Surrogate-model predictions

[ML-HSE06] SiC, As_int, q = 0, 4H: migration barrier = 1.72 eV
[ML-HSE06] monoclinic ZrO2, substitutional Si on the Zr sublattice paired with a W atom occupying a Zr site: neutral-state association energy = 0.13 eV
[estimated HSE06] m-HfO2, complex of manganese substituting for hafnium and niobium substituting for hafnium (remark: shallow levels aren't counted): E_C − ε(+1/0) = 4.08 eV
[estimated HSE06] diamond cubic Si, Al on the Si sublattice with one F atom in place of a host Si atom as its nearest neighbour: binding energy evaluated at the valence band's top = 2.37 eV
[estimated HSE06] θ-Al2O3, Ca replacing an Al atom paired with K substituting for Al (remark: shallow levels aren't counted): transition level for 0/-1 relative to the VBM = 1.23 eV